Learned estimates of DFT results for known or invented materials (not simulated directly)

ML-r2SCAN+U gives the (110) surface of Rb2NaCoF6 in Immm (from the bulk band edges) an E_vac − E_VBM of 6.58 eV.
ML-DFT-HSE06 gives the (001) surface of Cs2CrF5 in Pnma (from the bulk band edges) an E_vac − E_VBM of 5.88 eV.
ML-DFT-r2SCAN predicts that the (100) surface of Al(SeO₃)F in P2₁/m, #11 (from the bulk band edges) has an E_vac − E_VBM of 8.57 eV.
ML-DFT-r2SCAN gives the (110) surface of ZrP₂O₇ in C2, #5 (from the bulk band edges) an E_vac − E_VBM of 9.04 eV.
ML-DFT-HSE06 predicts that the (130) surface of NaF (sodium fluoride) in C222, #21 (from the bulk band edges) has an E_vac − E_VBM of 8.20 eV.
ML-DFT-HSE06 gives the (100) surface of BaCu2SnSeS3 in Ama2 (from the bulk band edges) an E_vac − E_VBM of 4.28 eV.
ML-r2SCAN+rVV10 predicts that the (001) surface of ZnHg2CdS4 in I-42m (from the bulk band edges) has an E_vac − E_VBM of 5.74 eV.
ML-r2SCAN+rVV10 predicts that the (10-2) surface of CuAs6O8(SO4)2 in P21 (from the bulk band edges) has an E_vac − E_VBM of 7.09 eV.
ML-DFT-HSE06 predicts that the (111) surface of BaLaMgNbO₆ in F-43m, #216 (from the bulk band edges) has an E_vac − E_VBM of 4.87 eV.
ML-r2SCAN+rVV10 gives the (0001) surface of WS2 in P63/mmc (from the bulk band edges) an E_vac − E_VBM of 5.32 eV.
ML-DFT-r2SCAN gives the (010) surface of HgMg₂S₃ (mercury magnesium sulfide) in Fdd2, #43 (from the bulk band edges) an E_vac − E_VBM of 6.53 eV.
ML-DFT-HSE06 gives the (100) surface of Tl₂MoO₆ (thallium molybdenum oxide) in P4₂/mnm, #136 (from the bulk band edges) an E_vac − E_VBM of 8.42 eV.
ML-DFT-HSE06 gives the (110) surface of CdLa2Cr2TiO9 in Cmmm (from the bulk band edges) an E_vac − E_VBM of 5.07 eV.
ML-DFT-r2SCAN predicts that the (103) surface of Li₅NCl₂ in Immm, #71 (from the bulk band edges) has an E_vac − E_VBM of 3.96 eV.
ML-DFT-HSE06 gives the (001) surface of CdMnS₂ (cadmium manganese sulfide) in Cmcm, #63 (from the bulk band edges) an E_vac − E_VBM of 6.49 eV.
ML-DFT-r2SCAN gives the (11-1) surface of AuPS₄ in C2/c, #15 (from the bulk band edges) an E_vac − E_VBM of 6.13 eV.
ML-DFT-HSE06 predicts that the (20-1) surface of KYPdO₃ (potassium yttrium palladium oxide) in C2/m, #12 (from the bulk band edges) has an E_vac − E_VBM of 4.23 eV.
ML-DFT-r2SCAN predicts that the (100) surface of Sn2O2S6 in P21/c (from the bulk band edges) has an E_vac − E_VBM of 5.56 eV.
ML-DFT-HSE06 predicts that the (201) surface of La₃BiS₃ (lanthanum bismuth sulfide) in P2₁3, #198 (from the bulk band edges) has an E_vac − E_VBM of 4.25 eV.
ML-DFT-r2SCAN gives the (11-20) surface of CuInAl₄S₈ (copper indium aluminum sulfide) in R3m, #160 (from the bulk band edges) an E_vac − E_VBM of 5.67 eV.
ML-DFT-r2SCAN predicts that the (001) surface of LiMn16O32 in Pm (from the bulk band edges) has an E_vac − E_VBM of 6.91 eV.
ML-DFT-HSE06 predicts that the (101) surface of Nb2ZnSnMoO11 in I-4 (from the bulk band edges) has an E_vac − E_VBM of 8.85 eV.
ML-DFT-HSE06 predicts that the (11-2) surface of SrSc₂TiS₆ (strontium scandium titanium sulfide) in C2/c, #15 (from the bulk band edges) has an E_vac − E_VBM of 6.28 eV.
ML-DFT-HSE06 gives the (100) surface of Y₃InS₆ (yttrium indium sulfide) in Cmc2₁, #36 (from the bulk band edges) an E_vac − E_VBM of 6.11 eV.
ML-DFT-r2SCAN gives the (103) surface of Mn2TaO6 in P42nm (from the bulk band edges) an E_vac − E_VBM of 6.67 eV.
ML-DFT-HSE06 predicts that the (10-12) surface of LiCuS in P63/mmc (from the bulk band edges) has an E_vac − E_VBM of 4.50 eV.
ML-r2SCAN+U predicts that the (151) surface of PbCr₂SeO₈ in Cmmm, #65 (from the bulk band edges) has an E_vac − E_VBM of 6.41 eV.
ML-DFT-HSE06 predicts that the (010) surface of NiCoP₂O₇ in P2₁/c, #14 (from the bulk band edges) has an E_vac − E_VBM of 7.65 eV.
ML-r2SCAN+rVV10 predicts that the (001) surface of BaMg₇Cu₄Te₃O₇ in P-1, #2 (from the bulk band edges) has an E_vac − E_VBM of 2.50 eV.
ML-r2SCAN+U+rVV10 predicts that the (001) surface of K₃UMnBr₄Cl₅ in P-1, #2 (from the bulk band edges) has an E_vac − E_VBM of 5.85 eV.
ML-DFT-HSE06 predicts that the (10-1) surface of NaLiB₂Se₂S₂ in P-1, #2 (from the bulk band edges) has an E_vac − E_VBM of 5.88 eV.
ML-r2SCAN+U gives the (11-1) surface of Cu₂ZnMnO₄ (copper zinc manganese oxide) in P2/m, #10 (from the bulk band edges) an E_vac − E_VBM of 4.90 eV.